# Surrogate-model predictions for real and hypothetical materials (not first-principles results)

[ML-r²SCAN with HSE06 band edges] ZnO [P3m1], P atom occupying an O lattice site (PO), at the allowed chemical potentials that minimize its formation energy (remark: further charges may be stable): formation energy at the VBM for charge state -1 = 4.55 eV
[ML-r²SCAN with HSE06 band edges] YZnPO [R3̄m], H in an interstitial position (Hᵢ), at the allowed chemical potentials that minimize its formation energy (remark: further charges may be stable): formation energy at the VBM for charge state -1 = 2.12 eV
[ML-r²SCAN with HSE06 band edges] AgGaGeS4 [I-4], Pr on Ag's site, in the growth that favours it most (remark: further charges may be stable): formation energy at the VBM for charge state -1 = 5.51 eV
[ML-r²SCAN+rVV10 with HSE06 band edges] HgCd₇Ga₈P₈S₈ [P1], Ru atom occupying a Ga lattice site (RuGa), at the allowed chemical potentials that minimize its formation energy (remark: further charges may be stable): formation energy at the VBM for charge state -1 = 4.12 eV
[ML-r²SCAN+rVV10 with HSE06 band edges] AgCd2GaSe4 [I-42m], Mg on Ga's site, in the growth that favours it most (remark: further charges may be stable): formation energy at the VBM for charge state -1 = 1.25 eV
[ML-r²SCAN+rVV10 with HSE06 band edges] GeAs₄Se₇ [Pmma], As vacancy (VAs), at the allowed chemical potentials that minimize its formation energy (remark: further charges may be stable): formation energy at the VBM for charge state -1 = 0.83 eV
[ML-r²SCAN with HSE06 band edges] SrCoN₂ [R3̄m], Sb atom occupying a N lattice site (SbN), at the allowed chemical potentials that minimize its formation energy (remark: further charges may be stable): formation energy at the VBM for charge state -1 = 4.61 eV
[ML-r²SCAN+rVV10 with HSE06 band edges] Cu₂InLaTe₂Se₂ [C2], Gd atom occupying a La lattice site (GdLa), at the allowed chemical potentials that minimize its formation energy (remark: further charges may be stable): formation energy at the VBM for charge state -1 = 1.64 eV
[ML-r²SCAN with HSE06 band edges] KSeO₂Cl [P2₁/m], F atom occupying a Se lattice site (FSe), at the allowed chemical potentials that minimize its formation energy (remark: further charges may be stable): formation energy at the VBM for charge state -1 = 3.62 eV
[ML-r²SCAN+rVV10 with HSE06 band edges] Tl₃Y₃HfS₈ [R3̄m], As atom occupying a S lattice site (AsS), at the allowed chemical potentials that minimize its formation energy (remark: further charges may be stable): formation energy at the VBM for charge state -1 = 1.92 eV
[ML-r²SCAN with HSE06 band edges] ZnB₁₃As₂ [Imma], As vacancy (VAs), at the allowed chemical potentials that minimize its formation energy (remark: further charges may be stable): formation energy at the VBM for charge state -1 = 5.12 eV
[ML-r²SCAN+rVV10 with HSE06 band edges] Cu2Al2Te3S [C2], N on Te's site, in the growth that favours it most (remark: further charges may be stable): formation energy at the VBM for charge state -1 = 3.25 eV
[ML-r²SCAN with HSE06 band edges] ZnAs₂ [P4₃2₁2], Pt atom occupying an As lattice site (PtAs), at the allowed chemical potentials that minimize its formation energy (remark: further charges may be stable): formation energy at the VBM for charge state -1 = 2.87 eV
[ML-r²SCAN with HSE06 band edges] BaCa₂Zn₃As₃F₃ [P1̄], As vacancy (VAs), at the allowed chemical potentials that minimize its formation energy (remark: further charges may be stable): formation energy at the VBM for charge state -1 = 2.85 eV
[ML-r²SCAN+rVV10 with HSE06 band edges] Cd5SeS4 [R3m], Li on Cd's site, in the growth that favours it most (remark: further charges may be stable): formation energy at the VBM for charge state -1 = 1.16 eV
[ML-r²SCAN with HSE06 band edges] InF₃ [R3̄c], H in an interstitial position (Hᵢ), at the allowed chemical potentials that minimize its formation energy (remark: further charges may be stable): formation energy at the VBM for charge state -1 = 7.82 eV